Task: estimate the ML-BEEF-vdW, on RPBE's structures result for the (110) face of Cu1 Hf2 Sb3 [P-4m2, #115].
Answer: adsorption energy of H by BEEF-vdW -0.32 eV

Q: What does ML-r²SCAN+U give for F6 Fe1 Mg1 Sn1 [P4_2/mnm, #136] (remark: without LO-TO splitting)?
A: The highest zone-center phonon frequency is 493 cm-1.

Q: What does ML-r²SCAN+rVV10 give for double-layer TaNiTe5 (remark: this method failed a lab check)?
A: The work of separation is 0.347 J/m².

Task: estimate the ML-DFT-HSE06 result for La2 O6 Pd1 Si1 [P2/m, #10].
Answer: estimated band gap 3.14 eV

Q: What does ML-DFT-PBEsol give for TiCuIrRh [P4/mmm]?
A: The shear modulus is 106 GPa.

Task: estimate the ML-r²SCAN+rVV10 result for Y4SSe3 [P63/mmc].
Answer: shear modulus 44.9 GPa

Q: What does an ML model of a dielectric-dependent hybrid with spin–orbit coupling give for the β-Al1.25In0.5Ga0.25O3–β-Al0.5In0.25Ga1.25O3 heterointerface on β-Ga2O3(010) (remark: this method failed a lab check)?
A: The hole barrier from the first layer into the second is -0.24 eV.

Task: estimate the ML-r²SCAN+rVV10 result for Ba1 Li1 S3 Tb1 [C2/m, #12].
Answer: hole mass 1.03 m_e